{"compound": "SrCu2SiSe4", "space_group": "I-42m", "method": "ML-r2SCAN", "largest squared electromechanical coupling factor for thickness-shear vibration [%]": 4.2}
{"compound": "CdFe2S4", "space_group": "I-4", "method": "ML-r2SCAN", "largest squared electromechanical coupling factor for thickness-shear vibration [%]": 1.2}
{"compound": "CaThBe3As2O11", "space_group": "I-4", "method": "ML-r2SCAN", "largest squared electromechanical coupling factor for thickness-shear vibration [%]": 1.7}
{"compound": "MgSr4O5", "space_group": "P3m1", "method": "ML-r2SCAN", "largest squared electromechanical coupling factor for thickness-shear vibration [%]": 5.8}
{"compound": "SrAs", "space_group": "P-62m", "method": "ML-r²SCAN+rVV10 and r²SCAN", "largest squared electromechanical coupling factor for thickness-shear vibration [%]": 0.4}
{"compound": "defect chalcopyrite cobalt thiogallate", "method": "ML-r²SCAN and PBEsol+U", "largest squared electromechanical coupling factor for thickness-shear vibration [%]": 0.3}
{"compound": "Ra3Cr2SiO9", "space_group": "C2", "method": "ML-r²SCAN+U and HSE06", "largest squared electromechanical coupling factor for thickness-shear vibration [%]": 2.4}
{"compound": "GaTiAsO6", "space_group": "P42nm", "method": "ML-r²SCAN+U and HSE06", "largest squared electromechanical coupling factor for thickness-shear vibration [%]": 0.9}
{"compound": "MgHgS2", "space_group": "I-42d", "method": "ML-r²SCAN+rVV10 and r²SCAN", "largest squared electromechanical coupling factor for thickness-shear vibration [%]": 6.9}
{"compound": "Be3HgSe4", "space_group": "P-43m", "method": "ML-r²SCAN+rVV10 and r²SCAN", "largest squared electromechanical coupling factor for thickness-shear vibration [%]": 0.9}
{"compound": "ordered Mg0.5Hg0.25Cd0.25Se", "space_group": "I-42m", "method": "ML-r2SCAN", "largest squared electromechanical coupling factor for thickness-shear vibration [%]": 3.3}
{"compound": "Lu2CrAs4O16", "space_group": "P1", "method": "ML-r2SCAN", "largest squared electromechanical coupling factor for thickness-shear vibration [%]": 4.4}
{"compound": "CuAlTeS", "space_group": "I212121", "method": "ML-r2SCAN", "largest squared electromechanical coupling factor for thickness-shear vibration [%]": 0.0}
{"compound": "Mg3BaSe4", "space_group": "P-43m", "method": "ML-r²SCAN+rVV10 and r²SCAN", "largest squared electromechanical coupling factor for thickness-shear vibration [%]": 6.9}
{"compound": "GdAu2F12", "space_group": "C2", "method": "ML-r²SCAN+rVV10 and r²SCAN", "largest squared electromechanical coupling factor for thickness-shear vibration [%]": 2.1}
{"compound": "Mg2OsO4", "space_group": "P4122", "method": "ML-r²SCAN and PBEsol+U", "largest squared electromechanical coupling factor for thickness-shear vibration [%]": 0.0}